Surrogate-model predictions for materials that may not exist (not calculations):

Calculations on YPdScSe$_{3}$ (Cmcm) with ML-r²SCAN+rVV10, without spin-orbit coupling, averaged at 300 K, over all directions yield a mean hole mass of 0.55 mₑ. Calculations on Sr2Ho2TiNbIn2 (P-1) with ML-r2SCAN yield a plasma frequency of 1.67 eV.